Surrogate-model predictions

Ir in Fm-3m, vacancy-mediated Ga_Ir (V_Ir partner), fcc
functional: surrogate r2SCAN
migration enthalpy: 2.37 eV

cubic BN, Ru interstitial in charge state +2
functional: ML-estimated r2SCAN
rate-limiting migration barrier: 3.19 eV

TiC, C-site Y with an adjacent C vacancy, rock-salt
functional: estimated r2SCAN
diffusion barrier: 4.87 eV

Si, Ag interstitial, q = +2, diamond-cubic
functional: surrogate r2SCAN
kinetic barrier to long-range diffusion: 0.59 eV

GaN in P63mc, Ta migration by the interstitial mechanism, wurtzite, charge +1
functional: ML-estimated r2SCAN
energy barrier for diffusion (excluding formation): 1.42 eV

fluorite CaF2, Si in interstitial configuration in charge state +4
functional: estimated HSE06
kinetic barrier to long-range diffusion: 2.38 eV

MgO, interstitial As atoms with charge +1, rock-salt
functional: ML-r2SCAN
diffusion barrier: 0.95 eV

orthorhombic YF3, Fe in interstitial configuration [+2]
functional: ML-r2SCAN
migration barrier: 1.42 eV

BeO in P63mc, Pd in interstitial configuration in charge state 0, wurtzite
functional: ML-predicted HSE06
hopping barrier for long-range diffusion: 0.75 eV

Sc2O3, +2 state of interstitially diffusing Ca, bixbyite
functional: estimated HSE06
energy barrier for diffusion (excluding formation): 1.8 eV

ZrSiO4, interstitially diffusing Sb in the +5 charge state, zircon-type
functional: ML-predicted r2SCAN
activation energy for migration: 2.01 eV

Hf0.5Zr0.5O2 in hafnia's polar orthorhombic form, with Hf and Zr in alternate (001) planes, diffusing Cu interstitials, q = +2
functional: ML-estimated r2SCAN
migration barrier: 1.68 eV